KC$_{4}$O$_{3}$N$_{2}$H$_{4}$I (space group P2$_{1}$/c, no. 14) / ML-DFT-HSE06 / predicted band gap 3.86 eV